amorphous bismuth-silicon-selenium (5 at.% Bi, 49 at.% Si and 46 at.% Se) | ML-r2SCAN+rVV10 (remark: a learned potential made the glass) | gravimetric density: 3.46 g/cm³
β-AlGa0.75In0.25O3–β-AlGa0.5In0.5O3 heterointerface on a (010) β-Al0.25Ga1.75O3 substrate | an ML model of a dielectric-dependent hybrid+SOC (remark: this method failed a lab check) | CBM of β-AlIn0.5Ga0.5O3 relative to β-AlIn0.25Ga0.75O3: -0.62 eV
PtTeS4 in C2/m, Cl on Te's site, in the growth that favours it most | ML-r2SCAN+rVV10 with HSE06 band edges (remark: further charges may be stable) | defect formation enthalpy with the Fermi energy at midgap: 1.06 eV
BeGa7Hg3P7Se7S25 in P21/c | ML-r2SCAN+rVV10 (remark: without LO-TO splitting) | top zone-centre optical mode: 617 1/cm